rhombohedral Li<sub>2</sub>CaNiS<sub>3</sub> [No. 160]; ML-DFT-HSE06; estimated bandgap energy: 2.39 eV
1L-BiOBr supported on Cd(10-10); ML-r²SCAN+rVV10 with HSE06 band edges (remark: this method failed a lab check); Schottky barrier height for electrons: -0.39 eV
(010) orthorhombic CdSiSbP surface [No. 24]; ML-DFT-r2SCAN; surface energy σ: 0.59 J/m^2
SrBiGaSe4 [C2/m]; ML-r²SCAN+rVV10; E<sub>form</sub>: -1.06 eV/atom